Rb2AlF5 (Pnma, No. 62), F diffusion via vacancies, ion charge: 1, path: the easiest / ML-r2SCAN on a learned potential's paths / E_mig: 0.17 eV
Sr5(TaO4)3F (P63/m), F migration by the vacancy mechanism, charge: -1, path: the easiest / ML-HSE06 on a learned potential's paths / E_mig: 0.81 eV
In7BP8 (C2/m, No. 12), In_i migration, ion charge: 3, path: the easiest / ML-r2SCAN+rVV10 on a learned potential's paths / E_mig: 0.78 eV
GeAuRu (P-62m), Au migration by the vacancy mechanism, path: the easiest / ML-r2SCAN on a learned potential's paths / E_mig: 0.86 eV
NaSn2F5 (Pmm2, No. 25), F_i migration, ion charge: 2, path: the easiest / ML-r2SCAN on a learned potential's paths / E_mig: 0.23 eV
Sr4Nb2O9 (P63/m, No. 176), Sr diffusion via vacancies, ion charge: 2, path: the easiest / ML-HSE06 on a learned potential's paths / E_mig: 0.93 eV
BiVO4 (I41/a, No. 88), Bi diffusion via vacancies, ion charge: 3, path: the easiest / ML-r2SCAN on a learned potential's paths / E_mig: 2.58 eV
Y2O2Te (I4/mmm, No. 139), Y diffusion via vacancies, ion charge: 3, path: the easiest / ML-r2SCAN on a learned potential's paths / E_mig: 2.42 eV
Zr2Te (P-3m1, No. 164), Zr diffusion via vacancies, path: the easiest / ML-r2SCAN on a learned potential's paths / E_mig: 1.45 eV
ScTi2Ge4 (I4/mmm, No. 139), Ge diffusion via vacancies, path: the easiest / ML-r2SCAN on a learned potential's paths / E_mig: 0.44 eV
Hf2In4C5 (R-3m), In migration by the interstitial mechanism, path: the easiest / ML-r2SCAN on a learned potential's paths / E_mig: 0.79 eV
CaZrO3 (Pnma, No. 62), O diffusion via vacancies, ion charge: -2, path: the easiest / ML-r2SCAN on a learned potential's paths / E_mig: 0.63 eV
Mg6PtO8 (Fm-3m, No. 225), Mg diffusion via vacancies, ion charge: 2, path: the easiest / ML-r2SCAN on a learned potential's paths / E_mig: 0.88 eV
MoNi (Pm-3m, No. 221), Ni diffusion via vacancies, path: the easiest / ML-r2SCAN on a learned potential's paths / E_mig: 1.17 eV
RhVO4 (C2/m, No. 12), interstitial vanadium diffusion, ion charge: 1, path: the easiest / ML-r2SCAN on a learned potential's paths / E_mig: 1.45 eV
Ca2BeTe3 (Pnma, No. 62), Be diffusion via vacancies, ion charge: 2, path: the easiest / ML-HSE06 on a learned potential's paths / E_mig: 1.19 eV
Sr4SiB2TeSe5 (Cc, No. 9), Si diffusion via vacancies, ion charge: 1, path: the easiest / ML-HSE06 on a learned potential's paths / E_mig: 1.42 eV
AcHf2N3 (Immm, No. 71), N diffusion via vacancies, path: the easiest / ML-r2SCAN on a learned potential's paths / E_mig: 2.55 eV
Al4C3 (R-3m, No. 166), Al diffusion via vacancies, ion charge: 3, path: the easiest / ML-HSE06 on a learned potential's paths / E_mig: 0.89 eV
Zr2InN (P63/mmc), N migration by the vacancy mechanism, path: the easiest / ML-r2SCAN on a learned potential's paths / E_mig: 3.12 eV
Ni2Cr(PO4)2 (P21/c, No. 14), Ni diffusion via vacancies, ion charge: 2, path: the easiest / ML-HSE06 on a learned potential's paths / E_mig: 1.59 eV
LaPO4 (I41/amd), O migration by the interstitial mechanism, path: the easiest / ML-HSE06 on a learned potential's paths / E_mig: 0.57 eV
MgSnAs2 (P2/c, No. 13), Mg diffusion via vacancies, ion charge: 2, path: the easiest / ML-r2SCAN on a learned potential's paths / E_mig: 0.90 eV
Mg2CdTe3 (Cc, No. 9), Cd diffusion via vacancies, ion charge: 2, path: the easiest / ML-r2SCAN+rVV10 on a learned potential's paths / E_mig: 0.81 eV
Co4In (Cmcm, No. 63), Co diffusion via vacancies, path: the easiest / ML-r2SCAN on a learned potential's paths / E_mig: 0.83 eV
Dy(NO3)3 (P21/c), N migration by the vacancy mechanism, charge: 3, path: the easiest / ML-r2SCAN on a learned potential's paths / E_mig: 1.41 eV
double perovskite Ba2LuSbO6, Sb diffusion via vacancies, ion charge: 3, path: the easiest / ML-r2SCAN on a learned potential's paths / E_mig: 3.51 eV
KThSe2F (P21/m, No. 11), F diffusion via vacancies, ion charge: -1, path: the easiest / ML-r2SCAN+rVV10 on a learned potential's paths / E_mig: 0.93 eV
Cu2Pd3O5 (P42/m, No. 84), Pd diffusion via vacancies, ion charge: 2, path: the easiest / ML-HSE06 on a learned potential's paths / E_mig: 1.47 eV
TaRe3N6 (P63/mcm, No. 193), N diffusion via vacancies, path: the easiest / ML-r2SCAN on a learned potential's paths / E_mig: 3.06 eV
Sc2Ti2S7 (Fd-3m, No. 227), Sc diffusion via vacancies, ion charge: 3, path: the easiest / ML-HSE06 on a learned potential's paths / E_mig: 1.05 eV
Na2Mn(NO3)4 (P21/c), Na migration by the vacancy mechanism, charge: 1, path: the easiest / ML-HSE06 on a learned potential's paths / E_mig: 0.59 eV